Surrogate-model predictions for possibly hypothetical materials

Within ML-r2SCAN+rVV10, Mg2Rh [P-1, triclinic] is found to have a reflectivity (633 nm) of 55.2 %. amorphous Al0.71B0.22Na0.07OxNy (N/(N+O) = 0.42) was studied in ML-r2SCAN+rVV10 (remark: a learned potential made the glass), where its average number of nearest neighbors per cation equals 4.06. Within ML-r2SCAN meta-GGA, Au6BaCs4Ru3Zn9 [P4_2/mnm, tetragonal] is found to have an upper limit of the phonon spectrum of 241 cm-1. Pd4RhY [Cmcm, orthorhombic] was studied in ML-r2SCAN meta-GGA, where its real relative permittivity (n² − k²) at 633 nm equals -5.0.